Estimates for ideal, clean interfaces

estimated r2SCAN+rVV10 gives Fm-3m ScB12(110) on F-43m ScPtSb(110) (remark: this method failed a lab check: work of separation) a W_sep of 2.66 J/m². estimated r2SCAN+rVV10 gives RbPrSe2(10-11) covered by niobium diboride (11-20) (remark: this method failed a lab check: work of separation) a W_sep of 0.8 J/m². estimated r2SCAN+rVV10 predicts that rhombohedral lanthanum aluminate (0001) covered by Nb6C5(11-1) (remark: this method failed a lab check: work of separation) has a W_sep of 1.63 J/m². estimated r2SCAN+rVV10 gives Ba5Nb4O15(0001) covered by magnesium orthogermanate (111) a W_sep of 2.02 J/m². estimated r2SCAN+rVV10 predicts that Nb3B2(100) covered by copper(110) has a W_sep of 3.75 J/m². estimated r2SCAN+rVV10 predicts that R-3m RbHoO2(10-11) on P-3m1 La2O3(0001) has a W_sep of 0.82 J/m². estimated r2SCAN+rVV10 gives P63/mmc Hf(0001) on P-3m1 SrMg2As2(0001) (remark: this method failed a lab check: work of separation) a W_sep of 1.55 J/m². estimated r2SCAN+rVV10 gives NbPd3(001) covered by cubic niobium nitride (100) a W_sep of 2.97 J/m². estimated r2SCAN+rVV10 gives trinickel phosphide (110) covered by molybdenum monocarbide (10-10) a W_sep of 3.44 J/m². estimated r2SCAN+rVV10 predicts that P6/mmm TaB2(10-11) on P63/mmc Cd(10-10) has a W_sep of 1.59 J/m². estimated r2SCAN+rVV10 predicts that cubic carbon(110) covered by CaGeN2(110) has a W_sep of 2.39 J/m². estimated r2SCAN+rVV10 gives niobium pentoxide (100) covered by zinc(0001) (remark: this method failed a lab check: a work of adhesion's change between two substrates) a W_sep of 0.55 J/m². estimated r2SCAN+rVV10 gives sodium chloride (100) covered by strontium fluoride (110) a W_sep of 0.57 J/m². estimated r2SCAN+rVV10 predicts that CaTi2O4(001) covered by V3B2(100) has a W_sep of 2.67 J/m². estimated r2SCAN+rVV10 gives erbium oxyselenide (0001) covered by tantalum(110) (remark: this method failed a lab check: work of separation) a W_sep of 2.25 J/m². estimated r2SCAN+rVV10 predicts that strontium hydride (001) covered by iridium(110) (remark: this method failed a lab check: work of separation) has a W_sep of 2.55 J/m². estimated r2SCAN+rVV10 predicts that thallium bromide (110) covered by tungsten ditelluride (001) (remark: this method failed a lab check: work of separation) has a W_sep of 0.28 J/m². estimated r2SCAN+rVV10 predicts that Bi(0001) on YTaO4(010) (M′-fergusonite structure) (remark: this method failed a lab check: a work of adhesion's change between two substrates) has a W_sep of 0.36 J/m². estimated r2SCAN+rVV10 predicts that beryllium telluride (110) covered by tungsten diselenide (0001) has a W_sep of 0.23 J/m². estimated r2SCAN+rVV10 gives calcium hydride bromide (001) covered by vanadium aluminum carbide (0001) (remark: this method failed a lab check: work of separation) a W_sep of 0.43 J/m². estimated r2SCAN+rVV10 gives TaIr3(111) covered by ditantalum nitride (10-10) a W_sep of 4.92 J/m². estimated r2SCAN+rVV10 predicts that hafnium silicate (101) covered by ε-GaSe(0001) has a W_sep of 0.46 J/m². estimated r2SCAN+rVV10 predicts that Pm-3m RuAl(110) on P6/mmm ScB2(10-11) has a W_sep of 3.96 J/m². estimated r2SCAN+rVV10 predicts that ScNiSb(100) covered by copper tantalum telluride (100) has a W_sep of 1.58 J/m².